Wherever a method is named below, the value is a machine-learned estimate of what it would give, not a calculation or measurement. Some random noise has been added.

Applied to an empty O lattice site immediately neighbouring one Pt atom in an interstitial position in GeO2 (P42/mnm), estimated HSE06 gives the neutral binding energy (referenced to the two isolated neutral defects, positive if pairing is favoured) as 4.4 eV.
The table lists the estimated r2SCAN solute segregation energy (energy with the dopant at its preferred interface site less that with it in the semiconductor) for a single Sn atom replacing Si in the interfacial region of TiPt3/Si(110) (remark: an idealized interface) as -0.2 eV.
Result for the nearest-neighbour pair of a single B atom replacing Ge and interstitial Ru in germanium (remark: all defects neutral), estimated HSE06 level, defect-defect binding energy: 1.10 eV.
Within estimated HSE06, the neutral-pair binding energy for Se on the S sublattice directly beside a single Sc interstitial in bulk 2H-MoS2 comes to 0.3 eV.
In estimated r2SCAN, the work of separation after relaxation associated with the Pd(001)/MoO2(100) (tugarinovite structure) boundary decorated with 8.5e14 C atoms per square centimetre (remark: not checked against measurements) is 0.5 J/m².
At the estimated HSE06 level, the binding energy (energy released when two neutral defects form a neutral pair) for a single W interstitial paired with Sr substituting for Sn at nearest-neighbour distance in rutile SnO2 is 5.09 eV.
For the Na(110)/Ti-ended Ti5Si3(10-11) (Mn5Si3 structure) interface with 8.2 atoms/nm² of C (remark: not checked against measurements), the work of adhesion (energy per area to part the interface into relaxed surfaces, leaving the impurity where the energy is lower) expected from estimated r2SCAN is 0.9 J/m².
